crystal & space group & method & electron effective mass [m_e] \\
\hline
Ag₂VF₇ & C2/c, monoclinic & ML-r2SCAN+U & 11.3 \\
Rb₂NbAtBr₅ & I4mm, tetragonal & ML-r2SCAN+rVV10 & 1.47 \\
K2AgPdO4 & P-1 & ML-r²SCAN & 8.2 \\
Ge₁₀H₁₂Br₂CoN₄O₂ & P1̄, triclinic & ML-r2SCAN+rVV10 & 4.1 \\
P₄S₆ (tetraphosphorus hexasulfide) & F4̄3m, cubic & ML-HSE06 with spin-orbit coupling where it matters, over all directions & 1.05 \\
Ag₂TiF₇ & C2/c, monoclinic & ML-r²SCAN & 5.5 \\
AgLiMgSiSe₄ & I4̄, tetragonal & ML-r²SCAN & 0.261 \\
BeTiN₂ & P6₃mc, hexagonal & ML-r²SCAN & 0.89 \\
Fr₃Bi₂Cl₉ & P3̄m1, trigonal & ML-r2SCAN+rVV10 & 0.60 \\
Cs₂Mn₃Cr₂S₄O₂₀ & P1̄, triclinic & ML-r2SCAN+U & 11.9 \\
TaHTe₂ & R3m, rhombohedral & ML-r2SCAN+rVV10 & 0.49 \\
Ba₂Pu₂O₇ & Imma, orthorhombic & ML-r2SCAN+U & 5.1 \\
Rb₂K₂HgP₂ & R3̄m, rhombohedral & ML-r2SCAN+rVV10 & 0.33 \\
Rb₂KSbCl₆ & Fm3̄m, cubic & ML-r2SCAN+rVV10 & 0.87 \\
Tl₃GeTe₃ & P6₃/mmc, hexagonal & ML-HSE06 with spin-orbit coupling where it matters, over all directions & 0.31 \\
Cs₂Cu₂ZrS₄ & C222, orthorhombic & ML-r2SCAN+rVV10 & 0.66 \\